Surrogate-model predictions

[ML-r2SCAN+rVV10] R-3m RbTmS2(10-11) grown on R-3m Sr2NBr(10-11): work of separation = 0.82 J/m²
[ML-r2SCAN+rVV10] Imm2 Cu2SnTe3(010) grown on P4/mmm TiAl(110): work of separation = 1.68 J/m²
[ML-r2SCAN+rVV10] I4/mmm WSi2(110) grown on P6_3/mmc AuSn(0001): work of separation = 2.77 J/m²
[ML-r2SCAN+rVV10] P-6m2 WC(10-10) grown on P-3m1 HfSe2(0001) (remark: this method failed a lab check: work of separation): work of separation = 0.4 J/m²
[ML-r2SCAN+rVV10] I4/mmm ZrAl3(001) grown on P4/nmm PrOI(001) (remark: this method failed a lab check: work of separation): work of separation = 0.48 J/m²
[ML-r2SCAN+rVV10] P6/mmm SrAg5(10-10) grown on R-3 CaSnO3(0001) (remark: this method failed a lab check: work of separation): work of separation = 1.08 J/m²
[ML-r2SCAN+rVV10] Pm-3m TaIr3(100) on P63/mmc TaS2(0001): work of separation = 2.84 J/m²
[ML-r2SCAN+rVV10] I-42d AgAlTe2(103) grown on P-4m2 InGaSb2(100) [zincblende (110)]: work of separation = 0.6 J/m²
[ML-r2SCAN+rVV10] Fm-3m Au(111) grown on R-3m PdCoO2(0001): work of separation = 3.57 J/m²
[ML-r2SCAN+rVV10] Pb(001) deposited on Ni2Si(100) (Co2Si type) (remark: this method has passed no lab check, and failed one on pairs that react): work of separation = 1.88 J/m²
[ML-r2SCAN+rVV10] Fm-3m Al(111) grown on P6_3/mmc V2AlC(0001): work of separation = 4.8 J/m²
[ML-r2SCAN+rVV10] C2/c Ba2ZnO3(001) grown on R-3 La4Ti3O12(10-14): work of separation = 1.54 J/m²